# Machine-learning estimates for known or invented materials (not calculations)

When BiGeO$_{4}$ in I4$_{1}$md, tetragonal is calculated with ML-r2SCAN+U+rVV10, the bulk modulus B is 182 GPa.
We ran ML-r2SCAN+rVV10 with HSE06 band edges on the $\mathrm{Sr_{Mg}}$ defect in ordered Mg$_{0.5}$Zn$_{0.5}$Se in Cm, monoclinic (remark: further charges may be stable) and found that its (0/1+) donor level above the valence band is 0.16 eV.
We ran ML-r2SCAN and r2SCAN+rVV10 on Ni(H2PO2)2 in C2/c and found that its low-frequency dielectric constant is 4.51.
We ran ML-r2SCAN+U on CoTi(SO4)3 in P-1 (remark: without LO-TO splitting) and found that its top zone-centre optical mode is 1316 cm^-1.
When a neutral Se vacancy in Mg2In2FeCu3Se8 in P-1 (Se-rich) is calculated with ML-r2SCAN, the formation energy E$_{f}$ is 2.57 eV.
We ran ML-HSE06+SOC on the interface of CdS with Ga$_{0.8125}$Al$_{0.1875}$Sb, coherently strained to (001)-oriented InP (remark: this method failed a lab check) and found that its valence band offset of CdS with respect to Al$_{0.1875}$Ga$_{0.8125}$Sb is -2.10 eV.
We ran ML-r2SCAN+rVV10 on Pbca ZnAs(100) on I-43d Y2C3(100) (remark: this method failed a lab check) and found that its interfacial work of separation is 1.53 J m⁻².
When a Hf (0001) contact to single-layer HfS$_{2}$ is calculated with ML-r2SCAN+rVV10, the unrelaxed interfacial cleavage energy is 2.71 J m⁻².
When In$_{3}$Ni$_{2}$RhY$_{3}$ in P-62m, hexagonal is calculated with ML-r2SCAN, the shear modulus G is 31.6 GPa.
When a dilute Te solute in 3C-Ag is calculated with ML-r2SCAN, the impurity solution energy relative to its pure element is 0.27 eV.
When Mn$_{6}$Si in P6$_{3}$/mmc, hexagonal is calculated with ML-r2SCAN, the predicted energy band gap is 0.00 eV.
We ran ML-r2SCAN+rVV10 on melt-quenched amorphous ScGeSe (atomic ratio Sc:Ge:Se = 3:63:34) (remark: a learned potential made the glass) and found that its E is 50.5 GPa.